Ni6CdZnB4 [No. 8] was studied in ML-r2SCAN meta-GGA, where its bulk modulus equals 199 GPa.

Ca2Mn3Cd4SnPb2O18 [No. 14] was studied in ML-r²SCAN+U, where its bulk modulus equals 166 GPa.

Within ML-r²SCAN+rVV10, Y2O2Te [No. 63] is found to have a bulk modulus of 92 GPa.

Within ML-r²SCAN+rVV10, Tb3AlBr3 [No. 221] is found to have a bulk modulus of 53 GPa.